Surrogate-model predictions

GaP(111)A (F$\bar{4}$3m) on top of PbI$_2$(0001) (P6$_3$mc); ML-r2SCAN+rVV10; interface separation energy 0.44 J/m²
TiSe$_2$(0001) (P$\bar{3}$m1) on top of BaBiO$_3$(10$\bar{1}$) (C2/m); ML-r2SCAN+rVV10 (remark: this method failed a lab check: work of separation); interface separation energy 0.44 J/m²
HfSi$_2$(010) (Cmcm) on top of SrZn$_2$P$_2$(0001) (P$\bar{3}$m1); ML-r2SCAN+rVV10 (remark: this method failed a lab check: work of separation); interface separation energy 2.29 J/m²
AgMg(110) on SiO2(100) (rutile structure); ML-r2SCAN+rVV10 (remark: this method failed a lab check: a work of adhesion's change between two substrates); work of interfacial separation per unit area 0.51 J/m²
AuZn(110) (Pm$\bar{3}$m) on top of NbP(103) (I4$_1$md); ML-r2SCAN+rVV10; interface separation energy 1.98 J/m²
LuPd(110) (Pm$\bar{3}$m) on top of Si(111) (Fd$\bar{3}$m); ML-r2SCAN+rVV10 (remark: this method failed a lab check: work of separation); interface separation energy 3.14 J/m²
P21/m ZrS3(001) on Cmc21 Zn2PN3(100); ML-r2SCAN+rVV10; interface separation energy 0.46 J/m²
TaC(100) (Fm$\bar{3}$m) on top of RbBr(110) (Fm$\bar{3}$m); ML-r2SCAN+rVV10 (remark: this method failed a lab check: work of separation); interface separation energy 0.43 J/m²
Ti(10$\bar{1}$0) (P6$_3$/mmc) on top of Sn(100) (I4$_1$/amd); ML-r2SCAN+rVV10; interface separation energy 3.13 J/m²
LaPb$_3$(111) (Pm$\bar{3}$m) on top of Pb$_3$O$_4$(110) (Pbam); ML-r2SCAN+rVV10 (remark: this method failed a lab check: work of separation); interface separation energy 1.3 J/m²
Cu$_2$SnTe$_3$(101) (Imm2) on top of YOF(01$\bar{1}$2) (R$\bar{3}$m); ML-r2SCAN+rVV10 (remark: this method failed a lab check: work of separation); interface separation energy 0.46 J/m²
LuRh$_2$(100) (Fd$\bar{3}$m) on top of Hf$_2$Si(101) (I4/mcm); ML-r2SCAN+rVV10; interface separation energy 4.23 J/m²
BaNiF$_6$(11$\bar{2}$0) (R$\bar{3}$m) on top of RbHoSe$_2$(10$\bar{1}$4) (R$\bar{3}$m); ML-r2SCAN+rVV10; interface separation energy 0.88 J/m²
Fe$_3$C(110) (Pnma) on top of NiAl(110) (Pm$\bar{3}$m); ML-r2SCAN+rVV10; interface separation energy 3.24 J/m²
Ta(110) (Im$\bar{3}$m) on top of AlNbO$_4$(001) (C2/m); ML-r2SCAN+rVV10 (remark: this method failed a lab check: work of separation); interface separation energy 1.97 J/m²
Im-3m Cs(110) on Fm-3m LiBr(110); ML-r2SCAN+rVV10 (remark: this method failed a lab check: work of separation); interface separation energy 0.31 J/m²